Rough figures, taken from calculations and perturbed at random

Q: What does approximate HSE06 give for indium at the gallium position complexed with interstitial hydrogen (In_Ga–H_i) in monoclinic gallium oxide (remark: at or just beyond a band edge in HSE06)?
A: The transition level above valence band (+1/-1) is 4.65 eV.

Q: What does approximate HSE06 give for indium at the hafnium position complexed with titanium at the hafnium position (In_Hf–Ti_Hf) in monoclinic hafnium oxide (P2_1/c, No. 14)?
A: The binding energy (positive if they attract) (between neutral defects) is 0.21 eV.